K3Sb(10-10) [P63/mmc]/La2SiO5(010) [P21/c] was studied in ML-r2SCAN+rVV10 (remark: this method failed a lab check), where its work of interfacial separation equals 0.59 J/m^2. Within ML-r2SCAN+rVV10, Co2AlSi2(11-20) [P-3m1]/InAs(111)A [F-43m] (remark: this method failed a lab check) is found to have a work of interfacial separation of 1.54 J/m^2. Within ML-r2SCAN+rVV10, P3121 Te(10-10) on I4/m Ti5Te4(110) (remark: this method failed a lab check) is found to have a work of interfacial separation of 0.61 J/m^2. ThOS(001) [P4/nmm]/BP(110) [F-43m] was studied in ML-r2SCAN+rVV10 (remark: this method failed a lab check), where its work of interfacial separation equals 0.61 J/m^2. Within ML-r2SCAN+rVV10, ScSi(010) [Cmcm]/RbI(100) [Fm-3m] (remark: this method failed a lab check) is found to have a work of interfacial separation of 0.37 J/m^2. RbF(100) [Fm-3m]/LuIr2(100) [Fd-3m] was studied in ML-r2SCAN+rVV10 (remark: this method failed a lab check), where its work of interfacial separation equals 1.14 J/m^2. Im-3m Nb(110) on I-42d CuInS2(110) was studied in ML-r2SCAN+rVV10 (remark: this method failed a lab check), where its work of interfacial separation equals 2.73 J/m^2. CaPtO3(010) [Cmcm]/CdSe(11-20) [P63mc] was studied in ML-r2SCAN+rVV10 (remark: this method failed a lab check), where its work of interfacial separation equals 1.02 J/m^2.